Machine-learning estimates, not calculations

[ML-estimated r2SCAN] tetragonal zirconia, interstitial La (La_i) diffusion, charge state +3: migration barrier = 2.27 eV
[ML-estimated r2SCAN] WSe2 (P63/mmc), Ge migration by the interstitial mechanism, bulk 2H, charge 0: migration barrier = 1.11 eV
[ML-estimated HSE06] anatase titanium dioxide, interstitial Ru (Ru_i) diffusion, charge state +1: migration barrier = 1.39 eV
[ML-estimated r2SCAN] SiC (F-43m), As migration by the vacancy mechanism, 3C, on C's site, paired with a vacancy of C, charge -1: migration barrier = 4.48 eV
[ML-predicted HSE06] ordered zinc-blende GaInAs2, interstitial Sn (Sn_i) diffusion, charge state 0: migration barrier = 0.6 eV
[ML-r2SCAN] β-gallium oxide, diffusion of the Ni_Ga-V_Ga complex, charge state +4: migration barrier = 2.74 eV
[estimated HSE06] hexagonal boron nitride, interstitial Ba (Ba_i) diffusion, charge state +2: migration barrier = 0.51 eV
[ML-HSE06] ordered crystalline IGZO, interstitial Ta (Ta_i) diffusion, charge state +3: migration barrier = 1.18 eV